Machine-learning estimates, not calculations

cubic BN (100) on a cubic VFeSb (100) substrate by ML-predicted r2SCAN+rVV10 -> work of separation 2.24 J/m^2
trigonal ThCu2P2 (10-11) on a hexagonal MgTe (11-20) substrate by ML-predicted r2SCAN+rVV10 -> work of separation 0.44 J/m^2
orthorhombic Ag2SiO3 (001) on a rhombohedral Sb2Te2Se (0001) substrate by ML-predicted r2SCAN+rVV10 -> work of separation 0.54 J/m^2
cubic Mo3Ge (100) on a hexagonal perovskite Ba5Ta4O15 (0001) substrate by ML-predicted r2SCAN+rVV10 (remark: this method failed a lab check: work of separation) -> work of separation 1.14 J/m^2